These calculated values have been blurred a little, so none is exact

Sulfur migration by the interstitial mechanism in ZrO2 (P21/c) (monoclinic, charge +2) was studied in approximate HSE06, where its migration barrier (within the (1 0 0) plane) equals 2.1 eV.